Estimated by a model fitted to DFT

Calculations on hexagonal V2AlC(0001) deposited on δ-Ni2Si(101) with ML-r2SCAN+rVV10 yield a work of separation (WoS) of 4.91 J/m2.
Calculations on hexagonal NiSb(0001) deposited on cubic ZnS(111)A with ML-r2SCAN+rVV10 (remark: this method failed a lab check: work of separation) yield a work of separation (WoS) of 2.12 J/m2.
Calculations on tetragonal Nb3B2(110) deposited on monoclinic CuAl(11-2) with ML-r2SCAN+rVV10 yield a work of separation (WoS) of 3.97 J/m2.
Calculations on an Y(0001) coating on LiNbO3(11−20) (lithium niobate structure) with ML-r2SCAN+rVV10 (remark: this method failed a lab check: a work of adhesion's change between two substrates) yield an interfacial cleavage energy of 2.51 J/m2.
Calculations on P4/mmm TiAl(101) on F-43m CuCl(111)A with ML-r2SCAN+rVV10 (remark: this method failed a lab check: work of separation) yield a work of separation (WoS) of 1.11 J/m2.
With ML-r2SCAN+rVV10, we obtain for B2 TiRe(111) deposited on rutile RuO2(100) a work of separation (WoS) of 5.39 J/m2.
Calculations on cubic YH2(111) deposited on monoclinic Pt6Si5(001) with ML-r2SCAN+rVV10 yield a work of separation (WoS) of 2.86 J/m2.
With ML-r2SCAN+rVV10, we obtain for δ-Ni2Si(100) deposited on hexagonal Tc(0001) a work of separation (WoS) of 4.41 J/m2.
With ML-r2SCAN+rVV10, we obtain for cubic TiIr3(100) deposited on trigonal La2O2S(01-11) (remark: this method failed a lab check: work of separation) a work of separation (WoS) of 1.86 J/m2.
With ML-r2SCAN+rVV10, we obtain for fcc Au(100) deposited on orthorhombic InSbS3(001) (remark: this method failed a lab check: work of separation) a work of separation (WoS) of 0.66 J/m2.
With ML-r2SCAN+rVV10, we obtain for C15 YRh2(100) deposited on B2 HoMg(100) a work of separation (WoS) of 3.6 J/m2.
With ML-r2SCAN+rVV10, we obtain for P63/mmc TaS2(0001) on Fm-3m PbSe(110) (remark: this method failed a lab check: work of separation) a work of separation (WoS) of 0.49 J/m2.
Calculations on a CuZn(110) coating on B-terminated VB2(0001) (aluminium diboride structure) with ML-r2SCAN+rVV10 (remark: this method has passed no lab check, and failed one on pairs that react) yield an interfacial cleavage energy of 3.09 J/m2.
With ML-r2SCAN+rVV10, we obtain for P42/mnm ZnF2(110) on P-3m1 MgCl2(0001) a work of separation (WoS) of 0.21 J/m2.
Calculations on cubic LuS(100) deposited on L10 NbIr(110) with ML-r2SCAN+rVV10 yield a work of separation (WoS) of 2.42 J/m2.
Calculations on a Sr(001) coating on PdSi(111) (MnP structure) with ML-r2SCAN+rVV10 (remark: this method has passed no lab check, and failed one on pairs that react) yield an interfacial cleavage energy of 2.03 J/m2.
Calculations on bcc Na(111) deposited on rhombohedral InSe(0001) with ML-r2SCAN+rVV10 (remark: this method failed a lab check: work of separation) yield a work of separation (WoS) of 0.54 J/m2.
With ML-r2SCAN+rVV10, we obtain for Pnma Ir2Si(001) on I-4 Cu2ZnSnS4(001) (remark: this method failed a lab check: work of separation) a work of separation (WoS) of 1.94 J/m2.
With ML-r2SCAN+rVV10, we obtain for antiperovskite K3AuO(110) deposited on tetragonal HfO2(100) a work of separation (WoS) of 1.4 J/m2.
With ML-r2SCAN+rVV10, we obtain for P6/mmm BaAg5(0001) on Fd-3m LaNi2(111) a work of separation (WoS) of 1.96 J/m2.
With ML-r2SCAN+rVV10, we obtain for Immm Na2PtO2(011) on R-3c RhF3(01-12) a work of separation (WoS) of 1.36 J/m2.
With ML-r2SCAN+rVV10, we obtain for cubic Na2Se(111) deposited on tetragonal Ba2SnO4(001) a work of separation (WoS) of 0.63 J/m2.
With ML-r2SCAN+rVV10, we obtain for MAX-phase Ti2AlN(0001) deposited on L12 VIr3(111) a work of separation (WoS) of 5.82 J/m2.
Calculations on R-3m Bi(01-12) on P3121 BeF2(10-11) with ML-r2SCAN+rVV10 (remark: this method failed a lab check: work of separation) yield a work of separation (WoS) of 0.3 J/m2.
Calculations on brownmillerite-type Ca2Al2O5(010) deposited on antifluorite Na2Te(110) with ML-r2SCAN+rVV10 yield a work of separation (WoS) of 1.12 J/m2.
Calculations on P4/mbm Nb3B2(110) on Fd-3m YNi2(111) with ML-r2SCAN+rVV10 yield a work of separation (WoS) of 3.81 J/m2.
With ML-r2SCAN+rVV10, we obtain for P213 PdGa(100) on Fm-3m NaCl(100) (remark: this method failed a lab check: work of separation) a work of separation (WoS) of 0.37 J/m2.
With ML-r2SCAN+rVV10, we obtain for WC-type ZrTe(10-10) deposited on WC-type MoP(10-10) a work of separation (WoS) of 0.6 J/m2.
Calculations on Pnma TcP3(100) on Pnma SrCaGe(100) with ML-r2SCAN+rVV10 yield a work of separation (WoS) of 1.32 J/m2.
With ML-r2SCAN+rVV10, we obtain for hexagonal Tb(10-10) deposited on cubic SrS(100) (remark: this method failed a lab check: work of separation) a work of separation (WoS) of 0.69 J/m2.
With ML-r2SCAN+rVV10, we obtain for bcc V(100) deposited on trigonal Te(10-10) (remark: this method failed a lab check: work of separation) a work of separation (WoS) of 3.06 J/m2.
With ML-r2SCAN+rVV10, we obtain for tetragonal NbAs(101) deposited on hexagonal MoTe2(0001) (remark: this method failed a lab check: work of separation) a work of separation (WoS) of 0.54 J/m2.